Surrogate-model predictions for real and hypothetical materials (not calculations).

| compound | space group | system | theory | remark | result |
|---|---|---|---|---|---|
| Hf15V5Zn24Au16 | Cmm2 | - | ML-HSE06 | - | predicted band gap 0.00 eV |
| monoclinic iron diphosphide (FeP₂) | C2/c, no. 15 | (112̄) surface, from the bulk band edges | ML-HSE06 | - | ionization energy 5.93 eV |
| Ge₃₃Te₃₀S₁₉Ga₁₈ glass | - | - | an ML model of a learned potential | - | density 4.75 g/cm³ |
| tetragonal BaSr₄Au₂O₈ | I4/mmm, no. 139 | vanadium atom occupying a strontium lattice site, under the most favorable growth conditions for the defect | ML-r2SCAN with HSE06 band edges | further charges may be stable | formation energy with Fermi level in mid gap 5.69 eV |
| cubic TiCoNiGa | F4̄3m, no. 216 | - | ML-r²SCAN | - | bulk modulus 179 GPa |
| tetragonal GeSbO₂Cl | I4mm, no. 107 | - | ML-HSE06+D3 | - | formation energy -1.15 eV/atom |
| Y2CuAuO4 | P-6m2 | (0001) surface | ML-r²SCAN | - | surface energy 1.18 J/m2 |
| ZrO₂-GeO₂-HfO₂ glass (35 mol% GeO₂ and 14 mol% HfO₂, balance ZrO₂) | - | - | ML-r2SCAN+rVV10 | a learned potential made the glass | density 5.60 g/cm³ |
| tetragonal tin (100)/trigonal silicon nitride (101̄0) stack | - | - | ML-r2SCAN+rVV10 with HSE06 band edges | this method failed a lab check | electron barrier 4.16 eV |
| nickel monoaluminide (110) on bixbyite-type indium oxide (110) | - | - | ML-r2SCAN+rVV10 | this method failed a lab check | work of separation 1.86 J/m² |
| hexagonal CaCoGe₃ | P6₃/mmc, no. 194 | - | ML-r²SCAN | - | plasma frequency 3.16 eV |
| hexagonal Sr₃Sc₆Fe₂Ag₁₂Pd₇ | P6̄2m, no. 189 | - | ML-r²SCAN | - | shear modulus 28.4 GPa |
| orthorhombic ScAlN₂ (010) [wurtzite (10-10)] with a hexagonal cadmium sulfide (112̄0) overlayer | - | - | ML-r2SCAN+rVV10 with HSE06 band edges | - | valence offset (film less substrate) -0.22 eV |
| Pm-3m ScPd3(100) on Cmc21 Gd3GaO6(110) | - | - | ML-r2SCAN+rVV10 with HSE06 band edges | this method failed a lab check; 4f levels left out | electron barrier 1.74 eV |
| orthorhombic CaSnGe₆Se₈ | Immm, no. 71 | - | ML-GGA-PBEsol | - | formation energy -0.44 eV/atom |
| cubic Li₇ScW₄Ge₄ | P4̄3m, no. 215 | - | ML-r2SCAN+rVV10 | - | shear modulus 68 GPa |
| orthorhombic cesium metatitanate (Cs₂TiO₃) | Cmcm, no. 63 | - | ML-r2SCAN+rVV10 | - | bulk modulus 49.1 GPa |
| Se₇₇Si₉Ga₉Ge₅ glass | - | - | ML-r2SCAN with HSE06's shift | a learned potential made the glass; this method failed a lab check | predicted Tauc gap 1.57 eV |
| monoclinic Mg₂SbSi₂ | C2/m, no. 12 | neutral magnesium vacancy, Mg-rich regime | ML-r²SCAN | - | formation energy 1.05 eV |
| Na solute in Ru at 550 K | - | - | ML-r²SCAN | - | free energy of segregation to grain boundaries -0.95 eV |
| β-(AlₓIn₁₋ₓ)₂O₃ (x = 0.75)–β-AlₓIn₁₋ₓGaO₃ (x = 0.75) heterointerface on β-Al₀.₅In₀.₂₅Ga₁.₂₅O₃(010) | - | - | an ML model of a dielectric-dependent hybrid + spin-orbit coupling | this method failed a lab check | hole barrier from the first layer into the second -0.26 eV |
| ZnAl2N3 | Pca21 | - | ML-r2SCANh | - | static dielectric constant 9.1 |
| R-3 BaSnF6(11-20) on R-3c Al2O3(01-12) | - | - | ML-r2SCAN+rVV10 | this method failed a lab check | work of separation 1.06 J/m² |
| tetragonal Ba₃Hf₂ZrSb₂N₄ | P4/mmm, no. 123 | - | ML-r2SCAN+rVV10 | - | bulk modulus 78 GPa |